Properties predicted by machine learning for materials that may not exist

Formula  Symmetry  Case  Theory  Energy to exchange two nearby atoms [eV]
GaScZn2S5  R3m  Sc–Ga antisite pair, charge: 0  ML-r2SCAN  0.09
L12 Ni3Si  -  Si–Ni antisite pair, charge: 0  ML-r2SCAN  1.81
Cu2SrSb2  P4/nmm  Cu–Sb antisite pair, charge: 0  ML-r2SCAN  1.73
Na2ZnGaF7  Imma  Ga and Zn on each other's sites, charge: 0  ML-r2SCAN  0.28
DyPr3O6  R-3  Dy–Pr antisite pair, charge: 0  ML-r2SCAN  0.15
AlInCo2O6  P63/mcm  Co–Al antisite pair, charge: 0  ML-r²SCAN+U  0.80
FeHfB4  Pbam  B–Fe antisite pair, charge: 0  ML-r2SCAN  3.97
AlMnGe  P4/nmm  Al–Ge antisite pair, charge: 0  ML-r2SCAN  0.64
Bi2Zr  I4/mmm  Bi–Zr antisite pair, charge: 0  ML-r2SCAN  2.57
Li3KSiO4  I4/m  Li–Si antisite pair, charge: 0  ML-r2SCAN  3.00
InMnZr2  P4/mmm  Mn–In antisite pair, charge: 0  ML-r2SCAN  0.61
SnCu2Te3  Imm2  Cu–Sn antisite pair, charge: 0  ML-r²SCAN+rVV10  1.06
Ti4BAs3  Pm-3m  B–As antisite pair, charge: 0  ML-r2SCAN  2.21
HoCaRb2CsF8  P21/c  Cs–Rb antisite pair, charge: 0  ML-r2SCAN  0.00
Ga2LaLi3  P-43m  Li–Ga antisite pair, charge: 0  ML-r2SCAN  0.59
Pd3Ni2Sb  P-3m1  Ni–Sb antisite pair, charge: 0  ML-r2SCAN  0.79